Estimates, from a fitted model

For each compound: ML-estimated lattice constant c [nm]; ML-estimated total thermal conductivity [W/(m K)]; ML-estimated compression modulus [GPa]
Co3MnSrB (P6/mmm), 0.54 5.1 124
Al5SnSr5 (P-6m2), 1.07 5.0 36.3
Sr6FeN5 (P63/mcm), 1.18 2.40 67
NaSiSe3 (P6/mmm), 1.11 1.16 20.0
Sn6Nb6Tm (P6/mmm), 0.95 5.6 123
Al5Cl4La10 (I4/mcm), 1.43 5.4 51
CsICu5V2O10 (P-3), 0.76 1.53 54
Si2.95Ge0.05Bi2O9 (P6_3/m), 0.95 2.38 57